Estimated by a model fitted to DFT

Hf on Al's site next to S on O's site in α-Al2O3 was studied in ML-predicted HSE06, where its binding energy in the neutral charge state equals 0.36 eV.
Within surrogate HSE06, arsenic at an oxygen site paired with a Nb_Mg substitution in rock-salt MgO is found to have an energy released by the reaction As_O(+1) + Nb_Mg(+3) → As_O–Nb_Mg(+4) of -0.67 eV.
Within ML-HSE06, the V_O-F_i pair in β-Ga2O3 is found to have a fixed-charge binding energy for v_O(+2) + F_i(-1) → v_O–F_i(+1) of 2.14 eV.
Within ML-predicted HSE06, the As_O-In_Al pair in rhombohedral LaAlO3 is found to have a pair binding energy (As_O(+3) + In_Al(0) → As_O–In_Al(+3)) of 0.29 eV.
Within ML-estimated HSE06, the Ti_Si-Zn_Si pair in 4H-SiC (space group P63mc) is found to have a binding energy of the complex formed via Ti_Si(0) + Zn_Si(-2) → Ti_Si–Zn_Si(-2) of 0.18 eV.
Within estimated HSE06, a complex of substitutional Al on the Hf sublattice and Re at a Hf site in monoclinic HfO2 is found to have a Fermi-level-dependent binding energy at the conduction band's bottom of -0.31 eV.
A N_i interstitial next to interstitial Na in zinc-blende BAs was studied in ML-estimated HSE06, where its binding energy (Fermi level at mid-gap) equals 1.21 eV.
A nearest-neighbor pair of Zn in place of one Si atom and Mg on the Si site in silicon was studied in estimated HSE06, where its neutral complex dissociation energy equals 1.91 eV.
The Hf_Sc-V_O pair in bixbyite Sc2O3 was studied in estimated HSE06, where its binding energy of the -1 complex equals 0.53 eV.
A complex of a Ba atom occupying a Mo site and Te on the S site in bulk 2H-MoS2 was studied in ML-estimated HSE06, where its binding energy for all-neutral constituents equals 0.57 eV.
Within surrogate HSE06, one Ag atom in place of a host Si atom next to Ga substituting for Si in quartz (SiO2) (space group P3221) is found to have a binding energy (positive if they attract) (Ag_Si(-2) + Ga_Si(-1) → Ag_Si–Ga_Si(-3)) of -1.19 eV.
The first-neighbour pair formed by substitutional Cd on the Zn site and Ag on the Zn sublattice in wurtzite ZnO (space group P63mc) was studied in ML-HSE06, where its energy lowering upon pairing, Ag_Zn(-1) + Cd_Zn(0) → Ag_Zn–Cd_Zn(-1) equals 0.05 eV.
Within ML-HSE06, S at a site normally held by N immediately neighbouring the As_N substitutional defect in wurtzite AlN (space group P63mc) is found to have a defect-pair binding energy for As_N(+1) + S_N(+1) → As_N–S_N(+2) of -0.29 eV.
An extra, interstitial Li atom paired with a Ni_i interstitial in wurtzite GaN (space group P63mc) was studied in ML-HSE06, where its pair binding energy at total charge +3 equals -0.87 eV.
Within surrogate HSE06, Cd on W's site next to Hf on W's site in 2H-WSe2 (space group P63/mmc) is found to have a binding energy of the complex formed via Cd_W(0) + Hf_W(0) → Cd_W–Hf_W(0) of 0.61 eV.
Within ML-HSE06, a complex of a germanium atom occupying a zirconium site and an extra, interstitial potassium atom in monoclinic ZrO2 is found to have a binding energy at E_F = the host's own trapped hole's level of 0.15 eV.
Within surrogate HSE06, a nearest-neighbor pair of palladium in place of one silicon atom and a palladium atom occupying a silicon site in zinc-blende SiGe (space group F-43m) (an ordered alloy) is found to have a charge-conserving binding energy for Pd_Si(0) + Pd_Si(+1) → Pd_Si–Pd_Si(+1) of 0.24 eV.
Within ML-estimated HSE06, As at an In site next to Fe on the In site in zinc-blende InP (space group F-43m) is found to have a neutral complex dissociation energy of 0.56 eV.
Fe replacing a Ti atom next to In in place of one Ti atom in anatase TiO2 (space group I41/amd) was studied in ML-estimated HSE06, where its binding energy for Fe_Ti(0) + In_Ti(-1) → Fe_Ti–In_Ti(-1) equals 0.06 eV.
Within ML-estimated HSE06, substitutional In on the Ge site with the Li_i defect as its nearest neighbour in quartz-type GeO2 is found to have an energy gain upon In_Ge(0) + Li_i(+1) → In_Ge–Li_i(+1) of 0.38 eV.
Within estimated HSE06, P at a site normally held by C and one Ag atom in place of a host C atom side by side in diamond is found to have a binding energy, neutral complex from neutral partners of 5.08 eV.
The nearest-neighbour configuration of La at a site normally held by Hf and the Ta_Si substitutional defect in hafnon (HfSiO4) was studied in estimated HSE06, where its binding energy with pair and constituents neutral equals 5.48 eV.
The first-neighbour pair formed by Ti at a site normally held by B and Fe at an interstitial site in cubic BN was studied in estimated HSE06, where its binding energy in the neutral charge state equals 1.44 eV.
Zr on Sn's site next to interstitial vanadium (V, which isn't a vacancy) in α-SnO (space group P4/nmm) was studied in ML-estimated HSE06, where its Eb (Fermi level in the middle of the gap, isolated defects minus complex) equals 0.2 eV.
Within surrogate HSE06, the P_Hf-Zn_Hf complex in Hf0.5Zr0.5O2 in hafnia's polar orthorhombic form, with Hf and Zr in alternate (001) planes is found to have a binding energy, neutral complex from neutral partners of 4.24 eV.
A complex of Lu occupying one La site and F at a site normally held by O at nearest-neighbour separation in A-type La2O3 was studied in ML-predicted HSE06, where its binding energy at E_F = mid-gap equals 0.11 eV.
S on O's site next to Se on O's site in wurtzite BeO was studied in ML-predicted HSE06, where its pair binding energy for a Fermi level at mid-gap equals 0.22 eV.
A nearest-neighbor pair of substitutional Sn on the Ge sublattice and Se replacing a Ge atom in diamond-cubic Ge (space group Fd-3m) was studied in ML-HSE06, where its complex binding energy with E_F at the valence band's top equals 0.19 eV.
Zn on Ga's site next to interstitial Co in zinc-blende GaAs (space group F-43m) was studied in ML-predicted HSE06, where its pair binding energy (Zn_Ga(-1) + Co_i(+1) → Zn_Ga–Co_i(0)) equals 0.45 eV.
Within ML-estimated HSE06, a complex of phosphorus in place of one silicon atom and interstitial sodium in β-Si3N4 is found to have an energy gain upon P_Si(-3) + Na_i(-1) → P_Si–Na_i(-4) of 1.11 eV.